{"formula": "non-crystalline Si0.36Zr0.35Sr0.29O1.71", "xc": "ML-r2SCAN with HSE06's shift", "remark": "a learned potential made the glass; this method failed a lab check", "estimated Tauc gap [eV]": 5.6}
{"formula": "non-crystalline Sr0.66Ge0.34O1.34", "xc": "ML-r2SCAN with HSE06's shift", "remark": "a learned potential made the glass; this method failed a lab check", "estimated Tauc gap [eV]": 4.4}
{"formula": "amorphous In54Te46", "xc": "ML-r2SCAN with HSE06's shift", "remark": "a learned potential made the glass; this method failed a lab check", "estimated Tauc gap [eV]": 0.5}
{"formula": "non-crystalline Zn0.37Hf0.35Zr0.28OxNy (N/(N+O) = 0.06)", "xc": "ML-r2SCAN with HSE06's shift", "remark": "a learned potential made the glass; this method failed a lab check", "estimated Tauc gap [eV]": 4.3}
{"formula": "non-crystalline Te0.67Ta0.28La0.05O2.115", "xc": "ML-r2SCAN with HSE06's shift", "remark": "a learned potential made the glass; this method failed a lab check", "estimated Tauc gap [eV]": 3.8}
{"formula": "non-crystalline Hf0.46Al0.41Zr0.13OxNy (N/(N+O) = 0.5)", "xc": "ML-r2SCAN with HSE06's shift", "remark": "a learned potential made the glass; this method failed a lab check", "estimated Tauc gap [eV]": 3.5}
{"formula": "amorphous Ge77B9Mg9Al5 oxide", "xc": "ML-r2SCAN with HSE06's shift", "remark": "a learned potential made the glass; this method failed a lab check", "estimated Tauc gap [eV]": 4.6}
{"formula": "non-crystalline Ta0.73B0.2Si0.07O2.265", "xc": "ML-r2SCAN with HSE06's shift", "remark": "a learned potential made the glass; this method failed a lab check", "estimated Tauc gap [eV]": 4.8}